# Output of a DFT surrogate for real and hypothetical materials

compound & space group & theory & remark & result \\
\hline
quartz-structured SiO$_{2}$ (0001) covered by V (110) & - & ML-r²SCAN+rVV10 with HSE06 band edges & - & electron injection barrier 2.17 eV \\
SrCaCdAs$_{2}$ & P2$_{1}$ & ML-r²SCAN+rVV10 & without LO-TO splitting & highest Γ-point phonon frequency 234 cm-1 \\
amorphous Te49Si5Sb7S39 & - & ML-r²SCAN+D3 & a learned potential made the glass & form. energy -0.07 eV atom⁻¹ \\
Be$_{4}$GaBi$_{2}$PPd$_{7}$Pt$_{7}$ & Cmmm & ML-DFT (r2SCAN) & - & formation energy from the elements -0.49 eV atom⁻¹ \\
amorphous As57Sn43 oxide & - & ML-r²SCAN+rVV10 & a learned potential made the glass & energy of formation from the elements -1.62 eV atom⁻¹ \\
Al3Sc(111) on Zr-ended SrZrO3(101) (orthorhombic perovskite structure) & - & ML-r²SCAN+rVV10 with HSE06 band edges & - & electron injection barrier 1.44 eV \\
LaNiO$_{2}$(O$_{2}$) & P2$_{1}$/c & ML-r²SCANh & - & optical permittivity ε$_{opt}$ 5.56 \\
CsZn3Au6 & No. 113 & ML-r²SCAN+rVV10 & - & bulk modulus B$_{0}$ 62 GPa \\